Crystal, Symmetry, Functional, Effective hole mass parallel to the ab plane [m_e]
CCl6Pa, P-31m, ML-r2SCAN+U+rVV10, 46
Br8CdLi2Pb2, R3, ML-r2SCAN+rVV10, 2.48
Ba2Zn2OS2F2, I4/mmm, ML-r2SCAN meta-GGA, 0.70
MgZn3O4, P3m1, ML-r2SCAN meta-GGA, 1.88
CsAgWF6, P312, ML-r2SCAN meta-GGA, 18.7
Br6Cs2LiSc, R-3m, ML-r2SCAN+rVV10, 1.68
Cl8CsLiTl2, R-3, ML-r2SCAN+rVV10, 6.6
Bi2Mg2Se5, P-3m1, ML-r2SCAN+rVV10, 0.63
CaCrCs3F17V3, P-3m1, ML-r2SCAN+U, 24.3
C12H24N3O12Nd, R3, ML-r2SCAN+rVV10, 16.8
La2Hf2O5S2, I4/mmm, ML-r2SCAN meta-GGA, 0.58
F6FeLiNa2, R-3, ML-r2SCAN meta-GGA, 9.2